ML-HSE predicts that the Ba(Te) defect in Cu₂CdGeTeSe₃ (Cm) (remark: further charges may be stable) has a transition level above valence band (0/-1) of 0.60 eV.
ML-r2SCAN+rVV10 with HSE06 band edges gives the Mg(Ga) defect in BaGa₂Te₄ (I4̄) (remark: further charges may be stable) a transition level above valence band (0/-1) of 0.16 eV.
ML-r2SCAN with HSE06 band edges gives the Cd(Ba) defect in BaSi₄O₉ (P321) (remark: further charges may be stable) a transition level above valence band (0/-1) of 5.15 eV.
ML-HSE predicts that the Ge(As) defect in SrZn₂(AsO₄)₂ (P2₁/c) (remark: further charges may be stable) has a transition level above valence band (0/-1) of 1.41 eV.
ML-r2SCAN with HSE06 band edges gives the K(Ba) defect in Ba(AsF₆)F (P1̄) (remark: further charges may be stable) a transition level above valence band (0/-1) of 2.02 eV.
ML-r2SCAN+rVV10 with HSE06 band edges predicts that the Cu(Ge) defect in Li₄Cd₅Cu₆Ge₅Te₂₀ (I4̄2m) (remark: further charges may be stable) has a transition level above valence band (0/-1) of 0.31 eV.
ML-r2SCAN with HSE06 band edges predicts that vanadium on the Ti site in sillenite-type Bi₁₂TiO₂₀ (remark: further charges may be stable) has a transition level above valence band (0/-1) of 3.23 eV.
ML-HSE gives the Ge(Sb) defect in ordered AlSb₀.₇₅P₀.₂₅ (P4̄3m) (remark: further charges may be stable) a transition level above valence band (0/-1) of 0.10 eV.
ML-r2SCAN with HSE06 band edges gives Ag vacancy in BaAg2Se2 (Pnma) (remark: further charges may be stable) a transition level above valence band (0/-1) of 0.01 eV.
ML-DD-RSH-CAM gives the Sr(P) defect in AgP₁₅ (P1̄) (remark: further charges may be stable) a transition level above valence band (0/-1) of 0.67 eV.
ML-r2SCAN+rVV10 with HSE06 band edges gives the In(Sn) defect in SnSeS (P3m1) (remark: further charges may be stable) a transition level above valence band (0/-1) of 0.52 eV.
ML-r2SCAN with HSE06 band edges predicts that the v(Ga) defect in NaGaSiPSe₃ (P4̄m2) (remark: further charges may be stable) has a transition level above valence band (0/-1) of 0.62 eV.
ML-r2SCAN with HSE06 band edges predicts that the Oᵢ defect in Ba₂Sr₂BeO₅ (P3̄m1) (remark: further charges may be stable) has a transition level above valence band (0/-1) of 2.03 eV.
ML-HSE gives the O(P) defect in BaP (P6̄2m) (remark: further charges may be stable) a transition level above valence band (0/-1) of 0.51 eV.
ML-r2SCAN with HSE06 band edges gives the N(S) defect in As₂S₃ (P6₁) (remark: further charges may be stable) a transition level above valence band (0/-1) of 0.82 eV.
ML-HSE predicts that the v(P) defect in AgSnSiP₃ (Cm) (remark: further charges may be stable) has a transition level above valence band (0/-1) of 0.03 eV.
ML-r2SCAN with HSE06 band edges predicts that the O(F) defect in SrZnPF (P4/nmm) (remark: further charges may be stable) has a transition level above valence band (0/-1) of 0.03 eV.
ML-DD-RSH-CAM gives the Li(Ca) defect in Ca₃Al₂P₄ (C2/c) (remark: further charges may be stable) a transition level above valence band (0/-1) of 0.01 eV.
ML-DD-RSH-CAM gives the Al(Hf) defect in HfO₂ (P2₁/c) (remark: further charges may be stable) a transition level above valence band (0/-1) of 1.82 eV.
ML-HSE gives the Eu(In) defect in ordered In₀.₇₅Ga₀.₂₅P (P4̄3m) (remark: further charges may be stable) a transition level above valence band (0/-1) of 0.71 eV.
ML-HSE gives the Ti(Ca) defect in CaSiP₂ (C2/c) (remark: further charges may be stable) a transition level above valence band (0/-1) of 1.68 eV.
ML-HSE predicts that V on Nb's site in NbO(AsO4) (P4/n) (remark: further charges may be stable) has a transition level above valence band (0/-1) of 2.94 eV.
ML-r2SCAN with HSE06 band edges gives La on Ge's site in Sn12Ge11TeO48 (P-1) (remark: further charges may be stable) a transition level above valence band (0/-1) of 0.62 eV.
ML-HSE predicts that the La(Si) defect in La₂Si₂O₇ (P2₁/c) (remark: further charges may be stable) has a transition level above valence band (0/-1) of 1.43 eV.